Values estimated by a neural network for materials that may not exist (not calculations).

With ML-r²SCAN+rVV10, we obtain for Ca2YInN (P4/mmm) a reflectance at a wavelength of 650 nm of 30.5 %.

Calculations on tetragonal Ac₂Cr₃Ge (P4̄2m) with ML-r²SCAN yield a reflectance at a wavelength of 650 nm of 51.1 %.

Calculations on orthorhombic BaPdMg₄ (Pmma) with ML-r²SCAN yield a reflectance at a wavelength of 650 nm of 65.3 %.

Calculations on monoclinic Cu₄Ru₅Ni (C2/m) with ML-r²SCAN yield a reflectance at a wavelength of 650 nm of 73.5 %.